Machine-learning estimates for materials that may not exist.

We ran ML-r²SCAN on HfZr₂Rh₂CuSn₃ [Amm2] and found that its Fermi velocity vF (rms) is 3.9 ×10⁵ m/s.

We ran ML-r²SCAN on the terbium scandium manganese phosphide TbSc₃Mn₉P₇ [R3̄m] and found that its Fermi velocity vF (rms) is 1.9 ×10⁵ m/s.

When Hf2Zn15In2 [R-3m] is calculated with ML-r²SCAN, the Fermi velocity vF (rms) is 6.9 ×10⁵ m/s.

When CsYb4F10 [I4/mmm] is calculated with ML-r²SCAN, the Fermi velocity vF (rms) is 0.58 ×10⁵ m/s.